## Ca2ZnTe2Cl2 [P-4m2]
ML-r²SCAN shifted to the HSE06 gap results
estimated blueshift of the absorption onset from the bandgap: 0.43 eV

## GaBiO₃ [#26]
ML-r²SCAN shifted to the HSE06 gap + SOC results
estimated blueshift of the absorption onset from the bandgap: 0.51 eV

## Sb₂O₆Co [#18]
ML-r²SCAN+rVV10 shifted to the HSE06 gap results
estimated blueshift of the absorption onset from the bandgap: 0.93 eV

## CrAl₃O₆ [#163]
ML-r²SCAN+U shifted to the HSE06 gap results
estimated blueshift of the absorption onset from the bandgap: 0.09 eV